TiV5Mn4 (P4/mmm) by ML-r2SCAN → E_f -0.1 eV/atom
BaZnCaMgSi2O8(11-20) (P3m1) by ML-r2SCAN → VBM depth below vacuum 6.2 eV